Formula & Functional & Remark & Work of separation [J/m²] \\
\hline
film of orthorhombic Ru2Si(001) on GaSe(0001) [P63/mmc] & ML-r2SCAN+rVV10 & this method failed a lab check & 0.65 \\